the Ga$_{0.5625}$In$_{0.4375}$P–Ga$_{0.75}$In$_{0.25}$As heterointerface on In$_{0.625}$Al$_{0.375}$As(001) was studied in ML-HSE06+SOC (remark: this method failed a lab check), where its VBM of In$_{0.4375}$Ga$_{0.5625}$P relative to In$_{0.25}$Ga$_{0.75}$As equals -0.30 eV.